Surrogate-model predictions

formula	space group	system	method	remark	result
zinc-blende ZnTe	F$\bar{4}$3m	S interstitial migration, charge state 0	ML-estimated r2SCAN meta-GGA	-	migration barrier 0.55 eV
Si-I	-	complex formed by a Pd substitutional and the vanadium interstitial	estimated HSE06 hybrid DFT	-	pair binding energy (neutral defects, isolated defects minus complex) 1.6 eV
BN	F-43m	P on N's site next to Re on B's site	ML-predicted HSE06 hybrid DFT	shallow levels aren't counted	(2+/+) thermodynamic transition level above the valence band edge 2.57 eV
CaF$_2$	Fm$\bar{3}$m	N$_\text{F}$–Sc$_\text{Ca}$ pair	ML-estimated HSE06 hybrid DFT	shallow levels aren't counted	(0/-) thermodynamic transition level above the valence band edge 4.43 eV
2H-AlN	-	C$_\text{N}$–Sn$_\text{Al}$ pair	ML-HSE06 hybrid DFT	-	pair binding energy (neutral defects, isolated defects minus complex) 4.42 eV
corundum Al$_2$O$_3$	R$\bar{3}$c	Hf interstitial migration, charge state 0	surrogate r2SCAN meta-GGA	-	migration barrier 2.25 eV
BAs	F-43m	Re migration by the vacancy mechanism, zinc-blende, on B's site, paired with a vacancy of B, charge +1	ML-predicted r2SCAN meta-GGA	-	migration barrier 3.72 eV
wurtzite ZnO	P63mc	B on Zn's site next to a vacancy of O	ML-predicted HSE06 hybrid DFT	shallow levels aren't counted	(3+/+) thermodynamic transition level above the valence band edge 1.71 eV